{"formula": "LaYP7Rh12", "sg": "P3, no. 143", "xc": "ML-r²SCAN", "estimated energy band gap [eV]": 0.00}
{"formula": "AuRuY2C", "sg": "P4/mmm, no. 123", "xc": "ML-r²SCAN", "estimated energy band gap [eV]": 0.00}
{"formula": "Pt3Li2Si", "sg": "R-3m, no. 166", "xc": "ML-r²SCAN", "estimated energy band gap [eV]": 0.00}
{"formula": "Sr7CaTi16O40", "sg": "Cm", "xc": "ML-r²SCAN", "estimated energy band gap [eV]": 3.23}
{"formula": "YAsSeO3", "sg": "P2_1/c, no. 14", "xc": "ML-r2SCAN+rVV10", "estimated energy band gap [eV]": 2.55}
{"formula": "Zn2Y7La4Ca4Ba2", "sg": "P-31m, no. 162", "xc": "ML-r²SCAN", "estimated energy band gap [eV]": 0.00}
{"formula": "Hf2TiV3Re2Ni4", "sg": "Fm-3m", "xc": "ML-r²SCAN", "estimated energy band gap [eV]": 0.00}
{"formula": "LaN10Zn2", "sg": "Fmmm, no. 69", "xc": "ML-r²SCAN", "estimated energy band gap [eV]": 0.00}